ML-PBE0 gives an O_i center in Fe2Al4O9 [P-3c1, No. 165] (remark: further charges may be stable) a transition level above valence band (+1/0) of 1.19 eV.
ML-r2SCAN+rVV10 with HSE06 band edges gives LaInO3 (001) [Pnma] grown on RbF (100) [Fm-3m] a valence offset (film less substrate) of 3.28 eV.
ML-DFT (r2SCAN) predicts that non-crystalline Zr0.64Y0.14N0.22 (remark: a learned potential made the glass) has a formation energy of -0.65 eV/atom.
ML-r2SCAN+rVV10 gives Rh (100)/monolayer α-In2Se3 (tetrahedral In down) a unrelaxed work of separation of 3.16 J/m².
ML-r2SCAN with HSE06 band edges predicts that a Sn_Li center in Li7SnO6 [R3, No. 146] (remark: further charges may be stable) has a transition level above valence band (0/-1) of 2.94 eV.
ML-r2SCAN with HSE06 band edges predicts that interstitial F in CdSnF6 [Fm-3m] (in the growth that favours it most) (remark: further charges may be stable) has a formation energy with Fermi level in mid gap of 1.18 eV.
ML-r2SCAN with hybrid band edges gives the a-Hf0.9B0.1O1.42N0.35/GaN heterojunction (remark: a learned potential made the glass; this method failed a lab check) an electron barrier of 1.49 eV.
ML-r2SCAN with HSE06 band edges gives the VNi2/GaP (001) interface (remark: this method failed a lab check) an electron barrier of 1.21 eV.